Estimates, from a fitted model

The ML-estimated melting temperature of Ag3SbS4 takes the value 954 K.
The ML-estimated melting temperature of ZnCs2F4 is of order 900 K.
# ML-estimated melting point of LiTl2BTe5: 600 K